formula, space group, theory, remark, result
Rh2Co, P3, ML-DFT-PBEsol, -, bulk modulus B 268 GPa
a-Si0.54Bi0.46O0.979N0.527, -, ML-r2SCAN+rVV10, a learned potential made the glass, ρ 5.69 g cm⁻³
BaLa4Ti4O15, P-3, ML-r2SCAN0, -, E_form -3.67 eV/atom
2L-HfSeTe, -, ML-r2SCAN+rVV10, this method failed a lab check, ideal work of separation 0.292 J/m2
Np6CrSi2S14, P1, ML-DFT-r2SCAN, -, hole effective mass m_h* 9.3 m0
amorphous 43.4SiO2–20.5Al2O3–21.7MgO–14.5TiO2 (mol%), -, ML-DFT-r2SCAN, a learned potential made the glass, estimated energy gap including band tails 3.24 eV
marcasite-type NiSb2 (101) on a monoclinic V2O5 (001) substrate, -, ML-r2SCAN+rVV10 with HSE06 band edges, this method failed a lab check, Schottky barrier Φ_n 0.35 eV
CsNaGd2W3O13, P4/mbm, "ML-r2SCAN+U, with HSE06's ε∞", -, static dielectric constant ε_0 13.4